Estimates, from a fitted model

ML-estimated c lattice parameter [ångströms]
SrMg$_3$GeN$_4$ [I4$_1$/a, No. 88]: 8.97
V$_2$GeTeO$_6$ [R3, No. 146]: 9.48
Ni2TmGe2 [I4/mmm, No. 139]: 9.81
NaGeN [P6$_3$mc, No. 186]: 8.53
Y$_{0.4}$Sc$_{1.6}$V$_3$Si$_4$ [P4$_1$2$_1$2, No. 92]: 6.80
Sc(AuBi)6 [P6/mmm]: 6.43
Ti$_4$SnC$_3$ [P6$_3$/mmc, No. 194]: 17.96
Rb$_3$Ru$_2$Cl$_9$ [P6$_3$/mmc, No. 194]: 10.57
GaBiTeS$_6$ [P312, No. 149]: 9.50
KRe$_{0.96}$Ru$_{0.04}$O$_4$ [I4$_1$/a, No. 88]: 14.19
InHg$_2$Br$_5$ [I4/mcm, No. 140]: 13.51
Ta$_2$CSe$_2$ [R$\bar{3}$m, No. 166]: 18.31
Sr$_3$TaAl$_3$(SiO$_7$)$_2$ [P321, No. 150]: 4.894
CeGe2Al2 [I4/mmm]: 7.93
MnB$_2$Ir$_5$Au$_2$ [P4/mbm, No. 127]: 3.741
Ba3CdPtO6 [R-3c]: 12.69
Na$_2$CdSnTe$_4$ [I$\bar{4}$2m, No. 121]: 7.28
Pr0.15La0.85Co9Si4 [I4/mcm]: 11.62
YAlCd [P$\bar{6}$2m, No. 189]: 4.274
Nd$_4$Ge$_2$S$_3$O$_7$ [I4$_1$/amd, No. 141]: 9.75
Sr2Rh3P2O2 [I4/mmm]: 14.32
SrMgAl [P4/nmm, No. 129]: 11.19
CsSrFeF$_6$ [P$\bar{3}$1c, No. 163]: 10.46
Cs$_3$AsF$_8$ [P6$_3$mc, No. 186]: 6.65